Approximate values: calculated results with some random noise added.

Note on a complex of substitutional fluorine on the oxygen site and substitutional yttrium on the hafnium site in zircon-type HfSiO$_{4}$: E$_{bind}$ (> 0 is attractive) for (F$_\text{O}$–Y$_\text{Hf}$)$^{+}$ from F$_\text{O}^{+}$ + Y$_\text{Hf}^{0}$ with approximate DFT-HSE06 is 0.13 eV.
Next is Si migration by the vacancy mechanism in ZrO2 (P21/c, monoclinic, on Zr's site, paired with a vacancy of Zr, charge -4), where approximate DFT-r2SCAN puts the highest transition-state energy among solute hops at 3.60 eV.
Note that the approximate DFT-r2SCAN E$_{bind}$ (> 0 is attractive) for (Al$_\text{Si}$–Si$_\text{i}$)$^{+}$ from Al$_\text{Si}^{-}$ + Si$_\text{i}^{2+}$ for a complex of a substitutional aluminum dopant and a silicon self-interstitial in diamond cubic Si (remark: Al_Si–Si_i(+1) has rearranged away from the named sites) is about 1.6 eV.
For the Sn-for-Si substitution at plane 3, site 1 (4-fold coordinated by Si) in a-Ti$_{0.50}$Si$_{0.50}$-on-Si contact sample 3, approximate r2SCAN (VASP, relaxed, force limit: 0.02, k points: 4, spin orbit: False) gives the Φ$_{Bn}$ shift as -0.1 eV.
Approximate r2SCAN+rVV10 with HSE06 band edges predicts the valence-band offset (film minus the substrate) for Pm-3m BaSnO3(100) on Fm-3m CaO(100) to be about -0.39 eV.
[approximate DFT-r2SCAN] The interfacial segregation energy relative to bulk In$_{0.5}$Al$_{0.5}$As for Bi replacing As or P at the interface of In$_{0.5}$Al$_{0.5}$As grown on InP(001) (0.72×10¹⁴ per cm²) is -0.2 eV.
Method: approximate DFT-r2SCAN; property: solute-vacancy binding energy (positive when binding is favorable); structure: Cu migration by the vacancy mechanism in Ag (Fm-3m, fcc, on Ag's site, paired with a vacancy of Ag); value: about 0.0 eV.
The entry for a complex of substitutional phosphorus on the silicon site and substitutional titanium on the silicon site in beta-Si$_{3}$N$_{4}$ records the approximate DFT-r2SCAN ΔE relative to the closest pair (lowest found, q = +1, d = 3.89 Å) as about 0.2 eV.
For a complex of substitutional sodium on the calcium site and the hydrogen interstitial in fluorite CaF$_{2}$, the (0/+) charge transition level above the VBM at the approximate PBE0 level of theory is 0.91 eV.
The highest transition-state energy among solute hops obtained with approximate DFT-HSE06 for F migration by the vacancy mechanism in GaN (P63mc, wurtzite, on N's site, paired with a vacancy of N, charge +3) (remark: The guest and the vacancy have formal charges of one sign, so they may repel, and be kept together only by the definition) is 3.27 eV.
Method: approximate DFT-r2SCAN; property: upper bound to the energy barrier for migration in three dimensions; structure: diffusion of the La$_\text{Hf}$-V$_\text{Hf}$ complex in polar orthorhombic HfO$_{2}$ (Pca2$_{1}$, 5- charge state) (remark: The r2SCAN search in 96 sites also met a path whose top is at only about 2.7 eV); value: 4.58 eV.
With exchange and correlation described by approximate r2SCAN+rVV10, the unrelaxed work of adhesion for a Ni(111) contact to single-layer Sb$_{2}$Te$_{3}$ is 1.30 J/m^2.
Applied to a complex of substitutional chlorine on the oxygen site and the oxygen vacancy in cuprite (Cu$_{2}$O), approximate DFT-HSE06 gives the E$_{bind}$ (> 0 is attractive) for neutral defects as about 0.72 eV.
Approximate r2SCAN+rVV10 with HSE06 band edges | Pd(111)/SrO(110) | Schottky barrier to the conduction band | 2.3 eV
For diffusion of the B$_\text{Si}$-V$_\text{Si}$ complex in 3C-SiC (F$\bar{4}$3m, neutral charge state, unpaired electrons: 1), we find the approximate DFT-HSE06 3D migration barrier to be about 7.77 eV.
Using approximate r2SCAN+rVV10 with HSE06 band edges, we find that the conduction-band offset (film minus the substrate) for a film of orthorhombic Si$_{2}$CN$_{4}$(100) on cubic InAs(110) is about 3.4 eV.
Approximate DFT-HSE06 metastable (-/0) charge transition level below the CBM for a complex of substitutional arsenic on the silicon site and substitutional carbon on the silicon site in α-quartz SiO$_{2}$ (P3$_{2}$21) (remark: the host may rearrange around As_Si–C_Si(-1)): about 4.11 eV.
Next is H in the Mo matrix (T = 600 K), where approximate DFT-r2SCAN puts the intergranular segregation free energy at -1.02 eV.
